In place of calculations or measurements, all entries below give a machine-learned model's estimate of what the named method would yield. Some random noise has been added.

Estimated r2SCAN meta-GGA puts the relaxed interfacial work of separation for Pd(111) on MoB2(10-14) with oxygen at a dose of 8.6e14 cm^-2 trapped beneath the film (remark: not checked against measurements) at about 1.03 J/m2.
We consider antimony occupying one Si site at the interface that SiGe(001) forms with a-Ca0.8Ge0.2O1.2 (remark: an idealized interface; a learned potential made the glass), for which the estimated r2SCAN meta-GGA minimum segregation energy (interface minus semiconductor interior, at the most favourable site) is -0.3 eV.
Estimated r2SCAN meta-GGA puts the separation energy per unit area (after relaxation, impurity kept on the side that minimizes the energy) for an interface holding chlorine at 5.7 atoms per nm² between Nb(110) and Si-terminated La2SiO5(010) (remark: not checked against measurements) at about 0.0 J/m2.
The association energy (positive = bound) for neutral defects obtained with estimated HSE06 hybrid DFT for a substitutional Sb dopant paired with an interstitial Cr atom in diamond cubic silicon (Fd-3m, No. 227) is 0.03 eV.
For the interfacial work of separation (both surfaces relaxed, impurity retained by the one that binds it more strongly) of the Mo(110)/La2SiO5(-101) interface with 9.0 titanium atoms per square nanometre (remark: this method failed a lab check: a work of adhesion's change between two substrates), estimated r²SCAN+rVV10 yields 1.99 J/m2.
The value we adopt for the estimated r2SCAN meta-GGA dopant segregation energy (best interface site relative to the semiconductor interior, negative if the interface is preferred) of substitutional nitrogen on the Si site where LaB6 (relaxed from COD 2104747) meets Si(111) (remark: an idealized interface) is about -2.1 eV.
This section concerns In(101) bonded to Ta-terminated tungsten carbide-type TaN(0001) with nitrogen at 13.5 atoms per nm² in between (remark: not checked against measurements), whose work of adhesion (energy per area to part the interface into relaxed surfaces, leaving the impurity where the energy is lower) in estimated r2SCAN meta-GGA is 1.7 J/m2.
Estimated relaxed adhesion energy (work per area to split the interface, minimized over which surface keeps the impurity) for Ni(111) on corundum-type Ga2O3(0001) with 4.7 boron atoms per square nanometre between them (remark: not checked against measurements) (estimated r2SCAN meta-GGA): 2.8 J/m2.
